Estimated by a model fitted to DFT

ML-HSE gives the complex formed by a Be-on-Si substitution and an interstitial K atom in 4H-SiC an Eb for (Be_Si-Kᵢ)⁰ from Be_Si⁻ + Kᵢ⁺ (energy cost of separating the pair) of 1.18 eV.
ML-estimated HSE gives the complex formed by a W-on-Ga substitution and an Y-on-Ga substitution in β-Ga₂O₃ (space group C2/m) an Eb for n-type limit, EF = Ec (energy cost of separating the pair) of 0.07 eV.
ML-HSE predicts that the complex formed by a W-on-Al substitution and an Y-on-Al substitution in alpha-Al₂O₃ (remark: shallow levels aren't counted) has a transition level ε(2-/-) measured from the VBM of 7.24 eV.
ML-estimated HSE predicts that interstitial Cu next to interstitial H in anatase TiO2 (space group I41/amd) has an Eb for Fermi level at the host's own trapped hole's level (energy cost of separating the pair) of -0.15 eV.
surrogate HSE gives Pd on Si's site next to interstitial Mn in diamond cubic Si (space group Fd-3m) (remark: shallow levels aren't counted) a transition level ε(0/+) measured from the VBM of 0.69 eV.
ML-predicted HSE predicts that the complex formed by a Cl-on-P substitution and an O-on-P substitution in InP has an Eb for p-type limit, EF = Ev (energy cost of separating the pair) of -0.33 eV.
estimated HSE predicts that B on Ge's site next to Y on Ge's site in α-quartz GeO2 (space group P3121) (remark: shallow levels aren't counted) has a transition level ε(-/0) measured from the VBM of 2.03 eV.
ML-HSE gives the complex formed by a K-on-Al substitution and an interstitial Na atom in AlN an Eb for (K_Al-Naᵢ)⁰ from K_Al⁻ + Naᵢ⁺ (energy cost of separating the pair) of 1.14 eV.
ML-predicted HSE gives the complex formed by a Zr-on-Ga substitution and an interstitial K atom in GaP an Eb for (Zr_Ga-Kᵢ)⁺ from Zr_Ga⁰ + Kᵢ⁺ (energy cost of separating the pair) of 0.21 eV.
surrogate r²SCAN predicts that vacancy-assisted diffusion of substitutional F on Ge sites in Ge (-1 charge state) has a migration barrier of 1.42 eV.
surrogate HSE gives the complex formed by a Li-on-Ga substitution and an interstitial K atom in InGaZnO₄ (space group P2/m) (alloy in an ordered configuration) an Eb for (Li_Ga-Kᵢ)⁺ from Li_Ga⁰ + Kᵢ⁺ (energy cost of separating the pair) of 0.61 eV.
ML-predicted HSE gives the complex formed by a B-on-Zn substitution and a Mg-on-Zn substitution in ZnO an Eb for neutral pair from neutral constituents (energy cost of separating the pair) of 0.04 eV.